Task: estimate the ML-r²SCAN with HSE06's shift result for Ge0.38Sb0.22Se0.4 glass (remark: a learned potential made the glass; this method failed a lab check).
Answer: predicted Tauc gap 0.57 eV

Task: estimate the ML-r²SCAN result for Ti2Ru3(001) in P4/nmm, no. 129.
Answer: work function Φ 3.83 eV

Task: estimate the ML-r²SCAN with hybrid band edges result for amorphous Hf0.7Al0.3O1.85 on GaN (remark: a learned potential made the glass; this method failed a lab check).
Answer: conduction band discontinuity (Hf0.7Al0.3O1.85 relative to GaN) 2.11 eV

Q: What does ML-r²SCAN give for ScMg2Ru(001) in P4mm, no. 99?
A: The r²SCAN adsorption energy of C is 2.57 eV.

Task: estimate the ML-r²SCAN result for Sc6InC2SN in I4/mmm, no. 139.
Answer: ħω_p 2.01 eV

Q: What does ML-r²SCAN+rVV10 give for PtSb(10-11)/WSe2(0001) (remark: this method failed a lab check)?
A: The work per unit area to separate the interface into two free surfaces is 0.61 J m⁻².

Task: estimate the ML-r²SCAN result for the Zn–N antisite pair in Zn2HfTiN4 in Pc, no. 7 (charge: 0).
Answer: formation energy of a close antisite pair 6.22 eV

Q: What does ML-r²SCAN+rVV10 give for (NF4)(BF4) in P-43m?
A: The G is 3.93 GPa.

Task: estimate the ML-r²SCAN result for LiTa2NbTe2 in P6_3/mmc, no. 194.
Answer: G 39.6 GPa

Q: What does ML-r²SCAN give for PdSi on amorphous SiO2 (remark: a learned potential made the glass)?
A: The unrelaxed work of adhesion is 0.41 J m⁻².

Task: estimate the ML-r²SCAN+rVV10 result for Ge2Sb2Se5(0001) in P-3m1, no. 164.
Answer: IP 5.22 eV

Task: estimate the ML-r²SCAN with HSE06 band edges result for N vacancy in Zr3MoN6 in P21/m (remark: further charges may be stable).
Answer: (1+/0) CTL above the VBM 1.73 eV